Calculated results with some random noise added

Formula, Symmetry, Case, Functional, Trap level Et − Ev (0/-) [eV]
monoclinic HfO2, P21/c, Sr on Hf's site next to W on Hf's site, approximate hybrid DFT (HSE06), 3.56